# Predictions of a model fitted to DFT for known or invented materials (not simulated directly)

[ML-r²SCAN] Hg2CdBa6B6O18 [I-4], one barium and one cadmium atom with their lattice sites swapped, charge: 0: E_f (close antisite pair) = 1.01 eV
[ML-r²SCAN] Sn5ScY4 [P4/mmm], one scandium and one yttrium atom with their lattice sites swapped, charge: 0: E_f (close antisite pair) = 0.01 eV
[ML-r²SCAN] Sn2In2O7 [C2/m], one tin and one indium atom with their lattice sites swapped, charge: 0: E_f (close antisite pair) = 0.73 eV
[ML-r²SCAN] SrZrGe2O7 [C2], Ge and Sr on each other's sites, charge: 0: E_f (close antisite pair) = 4.18 eV
[ML-r²SCAN] In6Fe5 [Immm], one indium and one iron atom with their lattice sites swapped, charge: 0: E_f (close antisite pair) = 0.73 eV
[ML-r²SCAN] PtNiSi2 [P21/m], one nickel and one platinum atom with their lattice sites swapped, charge: 0: E_f (close antisite pair) = 0.12 eV
[ML-r²SCAN] Rb2TeO3 [P-3], one rubidium and one tellurium atom with their lattice sites swapped, charge: 0: E_f (close antisite pair) = 3.21 eV
[ML-r²SCAN] LaPSn [I-43m], one phosphorus and one tin atom with their lattice sites swapped, charge: 0: E_f (close antisite pair) = 1.20 eV
[ML-r²SCAN] PdLu [Pnma], one palladium and one lutetium atom with their lattice sites swapped, charge: 0: E_f (close antisite pair) = 3.52 eV
[ML-r²SCAN] Ag4Hf [I4/m], one silver and one hafnium atom with their lattice sites swapped, charge: 0: E_f (close antisite pair) = 1.24 eV
[ML-r²SCAN] Ga3InP4 [Cm], In and Ga on each other's sites, charge: 0: E_f (close antisite pair) = -0.09 eV
[ML-r²SCAN] Ga2ZnCaGe [I-4m2], one calcium and one germanium atom with their lattice sites swapped, charge: 0: E_f (close antisite pair) = 2.10 eV
[ML-r²SCAN] Ag3PtY2 [Pmm2], one platinum and one yttrium atom with their lattice sites swapped, charge: 0: E_f (close antisite pair) = 2.88 eV
[ML-r²SCAN] Pt8GeSi7 [P-1], one germanium and one silicon atom with their lattice sites swapped, charge: 0: E_f (close antisite pair) = -0.09 eV
[ML-r²SCAN] Ir9Ga27Tl6Tm6Sm2 [Cmcm], one thulium and one iridium atom with their lattice sites swapped, charge: 0: E_f (close antisite pair) = 2.53 eV
[ML-r2SCAN+rVV10] PbTiB2O6 [R-3], one lead and one oxygen atom with their lattice sites swapped, charge: 0: E_f (close antisite pair) = 7.87 eV
[ML-r²SCAN] MnCrTa4 [P4/mmm], one manganese and one chromium atom with their lattice sites swapped, charge: 0: E_f (close antisite pair) = -0.10 eV
[ML-r²SCAN] Nb2Si [Pnma], one silicon and one niobium atom with their lattice sites swapped, charge: 0: E_f (close antisite pair) = 4.23 eV
[ML-r²SCAN] Al2Ta3Ge2 [Immm], one aluminum and one germanium atom with their lattice sites swapped, charge: 0: E_f (close antisite pair) = 0.28 eV
[ML-r²SCAN] NiZn3VZr6Sb5 [P21/m], one zinc and one antimony atom with their lattice sites swapped, charge: 0: E_f (close antisite pair) = 1.33 eV
[ML-r²SCAN] Cu8Ni4La [I4/mmm], one nickel and one copper atom with their lattice sites swapped, charge: 0: E_f (close antisite pair) = 0.02 eV
[ML-r²SCAN] LuOF [R-3m], one fluorine and one oxygen atom with their lattice sites swapped, charge: 0: E_f (close antisite pair) = 0.54 eV
[ML-r²SCAN] MoScCa2O6 [C2/m], one molybdenum and one scandium atom with their lattice sites swapped, charge: 0: E_f (close antisite pair) = 0.59 eV
[ML-r²SCAN] IrMg2 [I4/mmm], one magnesium and one iridium atom with their lattice sites swapped, charge: 0: E_f (close antisite pair) = 2.30 eV